The following values are all machine-learning estimates of the named functional's results, rather than calculations or measurements. Some random noise has been added.

The table lists the ML-predicted DFT (r2SCAN) interfacial dopant segregation energy for an interface between Mo3Ge and Si(100) containing interstitial Au (remark: an idealized interface) as about -2.61 eV.
The table lists the ML-predicted DFT (r2SCAN) interfacial segregation energy for the Zn (hcp)/Si(100) heterointerface hosting one H atom in an interstitial position (remark: an idealized interface) as -1.2 eV.
ML-predicted DFT (r2SCAN) interfacial dopant segregation energy for the Pd_i defect at the boundary between SiGe(100) and a film of Yb3Ge5 (remark: an idealized interface): about -2.7 eV.
ML-predicted DFT (r2SCAN) interfacial segregation energy for one Nb atom in an interstitial position where Cd (hcp) meets Si(100) (remark: an idealized interface): -0.6 eV.
For the best-site segregation energy of one Zn atom in an interstitial position at the Zr/Si(111) interface (remark: an idealized interface), ML-predicted DFT (r2SCAN) yields -2.1 eV.
System: the S interstitial at the Y/Si(110) interface (remark: an idealized interface); functional: ML-predicted DFT (r2SCAN); dopant segregation energy (best interface site relative to the semiconductor interior, negative if the interface is preferred): about -4.30 eV.
The short answer is that the ML-predicted DFT (r2SCAN) bulk-to-interface transfer energy (dopant energy at the best interface site minus that in the semiconductor) for the vanadium interstitial placed at the V5Si3-on-Ge(100) interface (remark: an idealized interface) is -3.2 eV.
For reference, the ML-predicted DFT (r2SCAN) best-site segregation energy for Sn on the Ge sublattice at the interface of Ge(110) with an overlayer of ZrGe (remark: an idealized interface) is -0.4 eV.
Density functional theory with ML-predicted DFT (r2SCAN) puts the segregation energy per dopant atom for a single Ag interstitial at the junction of Ru and Si(110) (remark: an idealized interface) at -1.5 eV.
The dopant segregation energy (best interface site relative to the semiconductor interior, negative if the interface is preferred) that ML-predicted DFT (r2SCAN) assigns to the PtSi (MnP type)/Ge(111) interface with an interstitial B atom (remark: an idealized interface) is -2.7 eV.
As for the Ni3Si/SiGe(100) interface with an extra Mn atom between lattice sites (remark: an idealized interface), the segregation energy per dopant atom with ML-predicted DFT (r2SCAN) comes out at -2.6 eV.
[ML-predicted DFT (r2SCAN)] The segregation energy per atom (most stable interface position minus a position inside the semiconductor) for an interface between Pb and SiGe(110) containing substitutional Te (remark: an idealized interface) is -2.52 eV.
With ML-predicted DFT (r2SCAN), the segregation energy (minimum dopant energy over interface sites minus its energy within the semiconductor) for the Cl interstitial at the plane of contact between amorphous Y0.8Ta0.2O1.7 and SiGe3(001) (remark: an idealized interface; a learned potential made the glass) is about -3.2 eV.
We report the ML-predicted DFT (r2SCAN) segregation energy for an interface between NbIr3 and Ge(100) containing the Be-on-Ge substitution (remark: an idealized interface) as -1.1 eV.
The table lists the ML-predicted DFT (r2SCAN) segregation energy (minimum dopant energy over interface sites minus its energy within the semiconductor) for Te on a host lattice site at the interface of SiGe(100) with an overlayer of amorphous HfN0.52O1.22 (remark: an idealized interface; a learned potential made the glass) as -1.33 eV.
